Machine-learning estimates, not calculations

- PrN(100) (Fm-3m)/CoO(100) (Fm-3m) interface: ML-estimated r2SCAN+rVV10 work of separation W_sep 1.11 J m⁻²
- FeNi(001) (P4/mmm)/Bi(01-12) (R-3m) interface: ML-estimated r2SCAN+rVV10 work of separation W_sep 2.36 J m⁻²
- YGa2(11-20) (P6/mmm)/PtAl(111) (P2_13) interface: ML-estimated r2SCAN+rVV10 work of separation W_sep 3.37 J m⁻²
- Imm2 Cu2GeTe3(010) on I4/mmm Ca4As2O(101): ML-estimated r2SCAN+rVV10 (remark: this method failed a lab check: work of separation) work of separation W_sep 0.89 J m⁻²
- TaC(100) (Fm-3m)/K2S3(010) (Cmc2_1) interface: ML-estimated r2SCAN+rVV10 (remark: this method failed a lab check: work of separation) work of separation W_sep 1.04 J m⁻²
- K(110) on top of N-terminated Ti3AlN(001) (antiperovskite structure): ML-estimated r2SCAN+rVV10 (remark: this method has passed no lab check, and failed one on pairs that react) work of separation W_sep 0.67 J m⁻²
- Cu(111) (Fm-3m)/ThN(111) (Fm-3m) interface: ML-estimated r2SCAN+rVV10 work of separation W_sep 3.18 J m⁻²
- Fe(100) (Im-3m)/InGaN2(100) (Pmc2_1) [wurtzite (11-20)] interface: ML-estimated r2SCAN+rVV10 (remark: this method failed a lab check: work of separation) work of separation W_sep 2.62 J m⁻²